the (11-20) MgNi2Bi surface (R3m) was studied in ML-r2SCAN+rVV10, where its surface energy γ equals 1.02 J m⁻².
Within ML-HSE06, the (10-12) magnesium telluride surface (P6422) (from the bulk band edges) is found to have an ionization potential (IP) of 5.81 eV.
Within ML-r2SCAN with hybrid band edges, a ML WSe2 channel with an a-SiO0.8N0.8 dielectric (remark: a learned potential made the glass; this method failed a lab check) is found to have a conduction band offset (insulator minus the semiconductor) of 1.75 eV.
Within ML-r2SCAN, YFe6Al6 (Immm) (remark: without LO-TO splitting) is found to have a highest optical phonon frequency at Γ of 388 cm⁻¹.